Estimates from a network trained on simulations for materials that may not exist

Task: estimate the ML-r2SCAN meta-GGA result for Mg2AgLa16 in R3m.
Answer: unscreened free-electron (Drude) plasma energy 1.69 eV

Q: What does ML-r2SCAN meta-GGA give for CuZnPdO4 in Imma, orthorhombic?
A: The Poisson ratio is 0.360.

Task: estimate the ML-r2SCAN+rVV10 result for Ag2MgSnTe4 in Pmn21, orthorhombic (for T = 300 K).
Answer: thermal-conductivity-weighted median phonon lifetime 23.2 ps

Q: What does ML-r2SCAN+rVV10 and r2SCAN give for Zn3Al2Se6 in R3, rhombohedral?
A: The maximum thickness-shear-mode (TSM) coupling coefficient k² is 0.3 %.

Task: estimate the ML-r2SCAN meta-GGA result for Nb4AuCuC2 in P-6m2, hexagonal.
Answer: R at λ = 450 nm 49.3 %

Q: What does ML-r2SCAN+rVV10 give for CdCs2TeSe3 in P1, triclinic?
A: The valence-band separation Ev1 − Ev2 is 0.234 eV.

Task: estimate the ML-r2SCAN meta-GGA result for LaPtCuGa5 in Imm2, orthorhombic.
Answer: atomic volume 18.2 A^3/atom

Task: estimate the ML-r2SCAN meta-GGA result for Y2Sc2O4(OH)2Se in Cmmm.
Answer: estimated direct band gap deformation potential ∂Eg,dir/∂ln V -1.71 eV

Task: estimate the ML-r2SCAN+rVV10 with HSE06 band edges result for LiBr(110)/SnO2(100).
Answer: barrier height for electrons going from SnO2 to LiBr 4.66 eV

Q: What does ML-r2SCAN meta-GGA give for marcasite-type sodium superoxide?
A: The single-crystal elastic constant C13 is 21 GPa.

Task: estimate the ML-r2SCAN and HSE06 result for ZnSeO4 in Pnma.
Answer: total infrared intensity 2897 km/mol

Task: estimate the ML-r2SCAN meta-GGA result for Sr4MgFe3Ni5Pt15 in I-4m2, tetragonal.
Answer: ħω_p,min 2.02 eV

Task: estimate the ML-r2SCAN meta-GGA result for LaYCu4Al2 in R-3m, rhombohedral.
Answer: opaque-surface solar absorptance α_sol 37.0 %

Q: What does ML-r2SCAN+rVV10 give for Ba2CeNpAs4 in P2/m, monoclinic?
A: The atomic volume is 30.5 A^3/atom.

Q: What does ML-r2SCAN meta-GGA give for Ca2Mg5Ga3Ag5 in P-3m1, trigonal?
A: The 400–700 nm absorption cross section per volume of a sphere in water in the small-particle limit is 19.0 μm²/μm³.

Task: estimate the ML-r2SCAN, against HSE06's band edges result for a B-for-C substitution (B_C) in RbScAl4CTeSe5 in Cm, monoclinic.
Answer: depth of the deepest CTL from the closest band edge 0.53 eV

Task: estimate the ML-r2SCAN meta-GGA result for CaVAl11 in C2/m, monoclinic.
Answer: transverse sound velocity 4.18 km s⁻¹

Task: estimate the ML-r2SCAN meta-GGA result for GdNiC in P-1, triclinic.
Answer: R at λ = 550 nm 43.1 %

Task: estimate the ML-r2SCAN+rVV10 result for InGa9Ge3Bi3Te5 in P63mc, hexagonal.
Answer: R at λ = 450 nm 46.0 %

Q: What does ML-r2SCAN meta-GGA give for Sr8Hf9Mg9Ga6Cu3Pt3 in P-6?
A: The single-crystal elastic constant C12 is 36 GPa.

Task: estimate the ML-r2SCAN shifted to the HSE06 gap result for NaBa2PaO5 in Immm, orthorhombic.
Answer: direct optical absorption onset E_onset at 1 μm⁻¹ 5.24 eV

Q: What does ML-r2SCAN meta-GGA give for La2NiRh3Al4 in P-4m2, tetragonal?
A: The minimum Drude plasma frequency over polarization directions is 3.07 eV.

Q: What does ML-r2SCAN meta-GGA give for copper zinc silicon sulfide in I-42m, tetragonal?
A: The single-crystal elastic constant C12 is 73 GPa.

Task: estimate the ML-r2SCAN meta-GGA result for Hf3In4Fe3Ge in Cmcm.
Answer: ħω_p,min 1.67 eV